Surrogate-model predictions

{"formula": "BN (110) (zinc blende type) covered by Cu (111)", "xc": "ML-r2SCAN+rVV10", "remark": "this method failed its lab check", "work of separation W_sep [J/m2]": 1.25}
{"formula": "antiperovskite Ti₃AlC (110) covered by trigonal Co₂AlSi₂ (112̄0)", "xc": "ML-r2SCAN+rVV10", "work of separation W_sep [J/m2]": 3.84}
{"formula": "Ir(001) on BaSO4(100) (baryte structure)", "xc": "ML-r2SCAN+rVV10", "remark": "this method failed a lab check: a work of adhesion's change between two substrates", "work of separation W_sep [J/m2]": 0.7}
{"formula": "trigonal GeO₂ (101̄1) covered by Ruddlesden-Popper Ba₂ZrS₄ (001)", "xc": "ML-r2SCAN+rVV10", "work of separation W_sep [J/m2]": 1.35}
{"formula": "tetragonal ZnP₂ (001) covered by cubic LiI (111)", "xc": "ML-r2SCAN+rVV10", "work of separation W_sep [J/m2]": 0.4}
{"formula": "C2/m CuAl(001) on Fm-3m LaMg3(100)", "xc": "ML-r2SCAN+rVV10", "work of separation W_sep [J/m2]": 2.74}
{"formula": "fcc Pt (111) covered by hexagonal Tc (101̄0)", "xc": "ML-r2SCAN+rVV10", "work of separation W_sep [J/m2]": 5.08}
{"formula": "I4/mmm Ba2ZrO4(001) on Pnma MoO3(100)", "xc": "ML-r2SCAN+rVV10", "work of separation W_sep [J/m2]": 0.45}
{"formula": "tetragonal Bi₂O₂Te (101) covered by orthorhombic AgCuS (001)", "xc": "ML-r2SCAN+rVV10", "work of separation W_sep [J/m2]": 0.55}
{"formula": "hexagonal LaCu₂ (0001) covered by cubic FeNi₃ (111)", "xc": "ML-r2SCAN+rVV10", "work of separation W_sep [J/m2]": 3.46}
{"formula": "antiperovskite Ti₃InN (111) covered by tetragonal CuAu (001)", "xc": "ML-r2SCAN+rVV10", "work of separation W_sep [J/m2]": 3.42}
{"formula": "orthorhombic Ag₃PS₄ (100) covered by orthorhombic Sn₂S₃ (001)", "xc": "ML-r2SCAN+rVV10", "work of separation W_sep [J/m2]": 0.27}